ML-r²SCAN predicts that the (110) facet of Rb4Al3HSi3O12 in P-43n has an E_vac − E_VBM of 4.4 eV.
ML-r2SCAN with hybrid band edges gives amorphous Nb0.8Ge0.2N1.07 on top of In2AsP (remark: a learned potential made the glass; this method failed a lab check) a CBO (barrier for electrons) of 1.2 eV.
ML-r2SCAN+rVV10 with HSE06 band edges gives a missing rubidium atom (v(Rb)) in RbAlS2 (rubidium aluminum sulfide) in R-3m (remark: further charges may be stable) an acceptor ionization energy (0/−) of 0.6 eV.
ML-HSE06 + SOC predicts that the junction between In0.25Al0.25Ga0.5As and InxGa1−xSb (x = 0.125) on In0.5Al0.5As(001) (remark: this method failed a lab check) has a valence band offset of In0.25Al0.25Ga0.5As with respect to In0.125Ga0.875Sb of -1.0 eV.
ML-r²SCAN predicts that a LaB6 contact on c-BN(110) has an interfacial energy of 4.1 J/m².
ML-r²SCAN gives intermetallic Hf2Ta in P-1 an estimated VBM–CBM gap of 0.0 eV.
ML-r²SCAN gives a Mn3Pt/amorphous Al2O3 gate stack, with 4.5 interfacial O atoms per nm² (remark: a learned potential made the glass; this method failed a lab check) an effective work function of the metal on the dielectric of 5.1 eV.
ML-r2SCAN+rVV10 with HSE06 band edges predicts that the ZnIn2Te4(100) (I-4)/Bi2O2Se(103) (I4/mmm) heterointerface has a valence band offset of ZnIn2Te4 with respect to Bi2O2Se of 0.1 eV.
ML-r2SCAN+rVV10 with HSE06 band edges predicts that the KBr(110) (Fm-3m)/BaMg2P2(0001) (P-3m1) heterointerface has a valence band offset of KBr with respect to BaMg2P2 of -3.1 eV.
ML-r2SCAN+rVV10 predicts that amorphous Si79Zr21 oxynitride with 48% N (remark: a learned potential made the glass) has a ΔEf of -2.1 eV/atom.
ML-r2SCAN+rVV10 gives AlSiBaOxNy glass (Al:Si:Ba = 69:21:10, O:N = 47:53) (remark: a learned potential made the glass) an E-modulus of 157 GPa.
ML-r2SCANh gives CaAl2O4 in P21/c a formation energy from the elements of -3.4 eV/atom.
ML-r²SCAN predicts that Sr on GaSb(110) has an interfacial energy of -2.6 J/m².
ML-r2SCAN+rVV10 gives RbMgScSe3 in P21/m an electron effective mass m* of 1.0 m0.
ML-r2SCAN with HSE06's shift predicts that Si0.58Y0.42O1.79 glass (remark: a learned potential made the glass; this method failed a lab check) has an estimated Tauc optical gap of 6.4 eV.
ML-r²SCAN gives Lu3Si2O8Cl in Pnma an electron effective mass m* of 0.5 m0.
an ML model of a dielectric-dependent hybrid + SOC predicts that β-Al1.25In0.25Ga0.5O3/β-Al0.25Ga1.75O3 on β-Al0.75Ga1.25O3(−201) (remark: this method failed a lab check) has a conduction band offset of β-Al0.25Ga1.75O3 with respect to β-Al1.25In0.25Ga0.5O3 of -0.6 eV.
ML-r²SCAN gives a dilute Ag impurity in Sn in Fd-3m an enthalpy of dissolution of the solute from its elemental form of 0.9 eV.
ML-r²SCAN gives Ge3Mo in P-1 a bulk modulus B0 of 122 GPa.
ML-r2SCAN with HSE06 band edges predicts that a NiAs contact on 3C-SiC(100) (remark: this method failed a lab check) has a Schottky barrier height for electrons of 0.6 eV.
ML-r²SCAN predicts that a neutral F vacancy in Ta8Ge7SeF56 in F-43m (F-rich) has an energy of formation of 4.6 eV.
an ML model of a dielectric-dependent hybrid + SOC gives the junction between YAlO3 and Sr0.5Ca0.5Sn0.5Ti0.5O3 on BaHf0.25Ti0.75O3(001) (remark: this method failed a lab check) a conduction band offset of Sr0.5Ca0.5Sn0.5Ti0.5O3 with respect to YAlO3 of -1.7 eV.
ML-r2SCAN+rVV10 gives bilayer Mg2Tl2S5 (remark: this method failed a lab check) a separation energy per unit area of 0.32 J/m².
ML-r²SCAN predicts that YAl2Ge2 in P-1 has an estimated VBM–CBM gap of 0.0 eV.
ML-r2SCAN+U and HSE06 gives Rb8Fe2O7 (rubidium iron oxide) in P2_1/c a low-frequency dielectric constant of 10.
ML-r2SCAN+rVV10 predicts that RaLa2MnS5 (radium lanthanum manganese sulfide) in I4/mcm (remark: without LO-TO splitting) has an ω_max(Γ) of 379 1/cm.
ML-GGA-PBEsol gives CaNbN2 (calcium niobium nitride) in I4_1/amd an estimated VBM–CBM gap of 0.0 eV.
ML-r²SCAN gives a largely disordered CaZr/amorphous ZrO2 gate stack (remark: a learned potential made the glass; this method failed a lab check) an effective work function of the metal on the dielectric of 3.5 eV.
ML-r2SCAN on a learned potential's paths gives Zn migration by the vacancy mechanism in NdCoZn2 in Cmcm (path: the easiest) an E_mig of 0.7 eV.
ML-r²SCAN predicts that intermetallic Sr2LaCu6 in P6/mmm has a Drude plasma energy ħΩ_p of 4.5 eV.
ML-r²SCAN gives a Cu3In/amorphous Al2O3 gate stack, with 2 interfacial O atoms per nm² (remark: a learned potential made the glass; this method failed a lab check) an effective work function of the metal on the dielectric of 4.7 eV.
ML-r²SCAN predicts that the (001) facet of intermetallic NiCu4 in Cmmm has a surface energy γ of 1.9 J/m².